Q: What does ML-r2SCAN+rVV10 with HSE06 band edges give for monolayer phosphorene on Rh(111) (remark: this method failed a lab check)?
A: The electron barrier is 0.5 eV.

Q: What does ML-r2SCAN+rVV10 with HSE06 band edges give for 1L-phosphorene supported on Al(110) (remark: this method failed a lab check)?
A: The electron barrier is 0.4 eV.

Task: estimate the ML-r2SCAN+rVV10 with HSE06 band edges result for 1L-WSSe (Se side down) supported on Al(110) (remark: this method failed a lab check).
Answer: electron barrier 0.7 eV

Task: estimate the ML-r2SCAN+rVV10 with HSE06 band edges result for 1L-MoTe2 supported on Ga(010) (remark: this method failed a lab check).
Answer: electron barrier 0.6 eV

Q: What does ML-r2SCAN+rVV10 with HSE06 band edges give for monolayer HfSe2 on Ir(111) (remark: this method failed a lab check)?
A: The electron barrier is 0.4 eV.

Q: What does ML-r2SCAN+rVV10 with HSE06 band edges give for 1L-MoS2 supported on Sb(01-12) (remark: this method failed a lab check)?
A: The electron barrier is 0.3 eV.

Q: What does ML-r2SCAN+rVV10 with HSE06 band edges give for 1L-SnO supported on RuO2(110) (remark: this method failed a lab check)?
A: The electron barrier is 2.3 eV.

Q: What does ML-r2SCAN+rVV10 with HSE06 band edges give for 1L-GeS supported on TaN(100) (remark: this method failed a lab check)?
A: The electron barrier is 0.8 eV.